junction between KxNa1−xSbO3 (x = 0.5) and YInO3, strained to SrTiO3 (001) / an ML model of a dielectric-dependent hybrid+SOC (remark: this method failed a lab check) / CBO (YInO3 − K0.5Na0.5SbO3) 3.38 eV